# Output of a DFT surrogate

Crystal  Space group  Theory  Width of hyperbolic range [eV]
Pt2Ir5  C2/m, monoclinic  ML-r2SCAN  0.00
Sr2FeSi2  C2/m, monoclinic  ML-r2SCAN  0.00
TiZr2Rh  I4/mcm, tetragonal  ML-r2SCAN  0.00
ScIrGa4In  P4/mmm, tetragonal  ML-r2SCAN  0.00
LaC  Pnma  ML-r2SCAN  0.00
Ca3La3B2Pd4Ru  Amm2  ML-r2SCAN  0.00
Ca3ZrPd4  Cm, monoclinic  ML-r2SCAN  0.00
NiPd4Hf3  P4/mmm, tetragonal  ML-r2SCAN  0.00